The following values are all machine-learning estimates of the named functional's results, rather than calculations or measurements. Some random noise has been added.

Result for molybdenum at an interstitial site complexed with a bromine-on-oxygen substitution in rutile (TiO2), estimated HSE06 level, binding energy (positive if they attract) (between neutral defects): about -0.89 eV.
Property: minimum segregation energy (interface minus semiconductor interior, at the most favourable site); system: an interface between Li and Si(111) containing an interstitial Na atom (remark: an idealized interface); estimated r²SCAN value: about -1.03 eV.
With exchange and correlation described by estimated r²SCAN, the segregation energy (final minus initial energy as the dopant leaves the semiconductor interior for the best interface site) for Al on the Ge sublattice at the buried interface of Ru₂Si-covered Ge(111) (remark: an idealized interface) is about -1.0 eV.
The relaxed film-substrate work of separation that estimated r²SCAN assigns to Rh(111) bonded to Li₃PO₄(110) with B at a coverage of 1/4 ML in between (remark: not checked against measurements) is 0.7 J/m2.
Based on estimated r²SCAN, the energy of segregation (dopant at the optimal interface site minus dopant in the semiconductor) for the Ta_i defect at the Ge(100) face beneath a layer of La₂O₃ (remark: an idealized interface; a learned potential made the glass) is estimated at about -6.4 eV.
The predicted relaxed work of separation (impurity left on the energetically preferred surface) for the interface between Os(0001) and NiGe(111) containing 1.1e15 F atoms per square centimetre (remark: this method has passed no lab check, and failed one on pairs that react), using estimated r2SCAN+rVV10, is about 0.95 J/m2.
With exchange and correlation described by estimated HSE06, the pairing energy (neutral defects, > 0 is attractive) for a defect pair of interstitial cobalt and aluminum substituting for lanthanum in A-lanthanum sesquioxide is about 1.9 eV.
In the estimated HSE06 description of ruthenium on the yttrium site neighboring an interstitial lithium atom in cubic yttrium(III) oxide, the E_b for neutral defects (energy cost of separating the pair) is 1.2 eV.
This section concerns a complex of Hf at an interstitial site and substitutional Co in diamond cubic Si, whose E<sub>b</sub> (positive if bound) for neutral pair from neutral constituents in estimated HSE06 is about 2.4 eV.
The estimated HSE06 data give the binding energy (positive if they attract) (between neutral defects) for the B–Ca complex (B_Ge–Ca_Ge) in zinc-blende SiGe (long-range-ordered alloy) as 1.0 eV.
Here the Eb for neutral pair from neutral constituents (positive if bound) for a boron dopant on a germanium site next to a sodium dopant on a germanium site in zinc-blende SiGe (F-43m, ordered alloy) is given by estimated HSE06 as 0.92 eV.
The estimated HSE06 number for the attachment energy (one extra neutral interstitial joining a neutral cluster, positive if bound) of the Fe interstitial added to a dopant-vacancy complex of composition Se2V in diamond cubic Si (#227) is about 2.34 eV.
